{"formula": "C5Sn2Ti3Y3Zr", "sg": "Pmc21", "xc": "ML-r2SCAN meta-GGA", "hydrostatic bulk modulus [GPa]": 124}